# A fitted model's guesses for known or invented materials

ML-r2SCAN+rVV10 predicts that RbCdInAs₂ (C2/m, no. 12) has an effective mass of holes of 0.56 m_0.

ML-r2SCAN+rVV10 with HSE06 band edges predicts that cubic GaN (100)/TlInS₂ (0001) has a VBM of GaN relative to TlInS₂ of -1.30 eV.